KScSnCl₆ in P312, No. 149 was studied in ML-r²SCAN+rVV10, where its hole effective mass in the ab plane equals 8.5 mₑ.

Within ML-r²SCAN+U, Ag2VO(P2O7) in P4bm is found to have a hole effective mass in the ab plane of 5.6 mₑ.

Within ML-r2SCAN meta-GGA, SnBiNbO₆ in P3̄1c, No. 163 is found to have a hole effective mass in the ab plane of 0.67 mₑ.

(AsH₄)₂SiF₆ in P6₃mc, No. 186 was studied in ML-r²SCAN+rVV10, where its hole effective mass in the ab plane equals 5.1 mₑ.

Pb3MgSe4 in I-42m was studied in ML-r2SCAN meta-GGA, where its hole effective mass in the ab plane equals 0.37 mₑ.

Within ML-r²SCAN+rVV10, Ag₂UBr₆ in P3̄1c, No. 163 is found to have a hole effective mass in the ab plane of 6.1 mₑ.

RbBiHgBr6 in P312 was studied in ML-r²SCAN+rVV10, where its hole effective mass in the ab plane equals 7.8 mₑ.

Within ML-r2SCAN meta-GGA, Rb₃LaNp₂O₉ in P3̄m1, No. 164 is found to have a hole effective mass in the ab plane of 22.8 mₑ.